Q: What does ML-r²SCAN give for Ti3Ca2Cu [Cmmm]?
A: The T_D is 315 K.

Q: What does ML-r2SCAN+rVV10 give for Y3TlO [Imm2]?
A: The T_D is 272 K.

Task: estimate the ML-r²SCAN result for Hf3Mn2Ni [Pmmm].
Answer: T_D 322 K

Q: What does ML-r²SCAN give for Ti3NbGe2S2 [P3m1]?
A: The T_D is 477 K.